Estimates, from a fitted model

# ML-estimated c lattice parameter [Å]; ML-estimated Young's modulus [GPa]
I4/mmm ErCu3.04Ga8.96: 9.46 130
Sm2TlBr5 (samarium thallium bromide) (No. 140): 10.12 32
BaSbCo (No. 187): 6.92 63
Nb2Ge0.71As0.29C (No. 194): 14.18 280
In2YbO4Cl (No. 123): 10.24 120
YRu1.3Ni0.7Si2 (yttrium ruthenium nickel silicide) (No. 139): 11.06 220
Li3Cd2F4 (lithium cadmium fluoride) (No. 194): 10.66 70
P4/mbm Y2MgAu2: 3.936 59
RuN (ruthenium nitride) (No. 194): 5.15 350
LiLaZn2Cl2O3 (No. 155): 19.23 75
I4/mmm TlAg6Se4: 7.80 34
Sr0.92Ca0.08CuSb (strontium calcium copper antimonide) (No. 194): 10.11 80
I4/mcm Tl3FeBr5: 9.09 20
Yb3SiGa2Pd3 (No. 189): 5.10 90
R-3m LiAl0.094Fe0.006Co0.5Ni0.4O2: 20.52 180
FeNb4O8 (iron niobium oxide) (No. 194): 9.92 210